Machine-learning estimates, not calculations

We ran ML-predicted HSE06 on the C_P–Crᵢ pair in 3C-GaP (remark: shallow levels aren't counted) and found that its charge-state transition level (1+/0) referenced to the VBM is 0.65 eV. When the F_As–Te_As pair in zinc-blende AlAs is calculated with surrogate HSE06, the binding energy (positive means attraction) for (F_As–Te_As)[3+] from F_As[2+] + Te_As[1+] is -0.41 eV.